Machine-learning estimates, not calculations

At the ML-predicted HSE06 level, a F–C defect pair (F_i–C_O) in alpha-alumina (R-3c) shows an Eb ((C_O-F_i)^+ formed from C_O^2+ + F_i^-, positive means attraction) of 3.1 eV.

At the surrogate HSE06 level, a vacancy–W defect pair (Vac_As–W_Al) in zinc-blende aluminum arsenide (F-43m) shows an Eb (neutral defects, positive means attraction) of 2.02 eV.